Estimated by a model fitted to DFT

At the surrogate DFT-r2SCAN level, ruthenium diffusing interstitially in orthorhombic disilicon dinitride oxide (q=+1) shows a migration barrier of 0.69 eV.